# ML estimates for materials that may not exist

Calculations on Zn₃GaN₃ [P2₁2₁2₁] with ML-r2SCAN yield an electronic contribution to the dielectric constant from r2SCAN of 7.67. Calculations on Na₂CuF₄ [Cmce] with ML-HSE06 yield an ion-clamped dielectric constant of 2.05. With ML-r2SCAN, we obtain for Ag₄CdGe₂S₇ [Cc] an electronic contribution to the dielectric constant from r2SCAN of 6.64. With ML-r2SCAN+U+rVV10 and HSE06, we obtain for RbW₃Cl₉ [P3̄] an ion-clamped dielectric constant of 4.02. Calculations on AlIn₃Ga₃BP₈ [P3] with ML-r2SCAN yield an ion-clamped dielectric constant of 9.5. Calculations on BaTe₃O₈ [C2/c] with ML-HSE06 yield an ion-clamped dielectric constant of 3.87. Calculations on TiPtO₃ [P2₁/m] with ML-r2SCAN yield an electronic contribution to the dielectric constant from r2SCAN of 7.13. Calculations on Ba₃Ta₆Si₄O₂₆ [P6̄2m] with ML-HSE06 yield an ion-clamped dielectric constant of 3.65. With ML-r2SCAN, we obtain for CaTiO₃ [Amm2] an electronic contribution to the dielectric constant from r2SCAN of 5.18. With ML-HSE06, we obtain for C₂₀H₁₉N [P1̄] an ion-clamped dielectric constant of 2.95. Calculations on Lu₃AuO₆ [Pmma] with ML-HSE06 yield an ion-clamped dielectric constant of 4.39. Calculations on C₁₂H₈TaN₁₀ [C2/m] with ML-HSE06 yield an ion-clamped dielectric constant of 3.42.